Machine-learning estimates, not calculations

| Formula | Theory | Remark | Work of separation W_sep [J m-2] |
|---|---|---|---|
| Pm-3m YB6(110) on F-43m VFeSb(110) | surrogate r2SCAN+rVV10 | this method failed a lab check: work of separation | 3.67 |
| P4/mmm BaNb4O6(001)/R-3m Ba3V2O8(0001) interface | surrogate r2SCAN+rVV10 | this method failed a lab check: work of separation | 0.82 |
| Cmcm BaZnOS(110)/P21/c Bi2O3(010) interface | surrogate r2SCAN+rVV10 | - | 0.97 |
| I4/mcm Nb5Si3(110) on Aea2 Si2CN4(100) | surrogate r2SCAN+rVV10 | this method failed a lab check: work of separation | 2.43 |
| P4/mmm TaRu(110)/Ccce AuSn4(001) interface | surrogate r2SCAN+rVV10 | - | 2.61 |
| I-42d CuGaSe2(110)/P-4m2 CdZnTe2(100) [zincblende (110)] interface | surrogate r2SCAN+rVV10 | - | 0.2 |
| Fm-3m K2Te(110)/Fm-3m RbF(100) interface | surrogate r2SCAN+rVV10 | - | 0.24 |
| Im-3m Li(100)/Pnma GeS(100) interface | surrogate r2SCAN+rVV10 | this method failed a lab check: work of separation | 1.05 |
| P4/mbm Ta3B2(100)/Fm-3m GeTe(110) interface | surrogate r2SCAN+rVV10 | this method failed a lab check: work of separation | 2.79 |
| rutile-type GeO2(101)/Al(001) interface | surrogate r2SCAN+rVV10 | this method failed a lab check: a work of adhesion's change between two substrates | 2.71 |
| Cmc21 Al4CO4(010)/P3121 Te(10-10) interface | surrogate r2SCAN+rVV10 | - | 0.36 |
| P42/mnm IrO2(101)/P6/mmm LaGa2(0001) interface | surrogate r2SCAN+rVV10 | - | 4.17 |
| I4/mmm Mn2Au(110) on Im-3m Li(110) | surrogate r2SCAN+rVV10 | - | 1.86 |
| Pm-3m SrTl(100)/Pmmn Ag3Sn(100) interface | surrogate r2SCAN+rVV10 | - | 1.59 |
| P4/mmm Sr2Nb5O9(001)/I4/mcm Ta2B(211) interface | surrogate r2SCAN+rVV10 | - | 2.28 |
| P-3m1 SiTe2(0001) on Fddd BaAu2P4(011) | surrogate r2SCAN+rVV10 | this method failed a lab check: work of separation | 0.67 |